Crystal, Symmetry, Functional, Effective mass of electrons [m0]
CaSSeZn, P3m1, ML-r2SCAN, 0.235
Al4FeO8Zn, F-43m, ML-r2SCAN+U, 0.62
BaHI3O9, P21/c, ML-r2SCAN, 2.15
BaGa2Ge3HfO12Sr, R3m, ML-r2SCAN, 0.48
titanium pyrophosphate, Pnnm, ML-r2SCAN, 2.12
CdLi2O4Si, P3121, ML-r2SCAN, 0.50
AlBaH6Na, P21/c, ML-r2SCAN, 0.64
sodium aluminum tungstate, P-3m1, ML-r2SCAN, 5.9